Estimated by a model fitted to DFT

1. NbIr (101) (P4/mmm)/TaN (100) (Fm-3m) interface: estimated r2SCAN+rVV10 work of separation per unit area 3.4 J/m2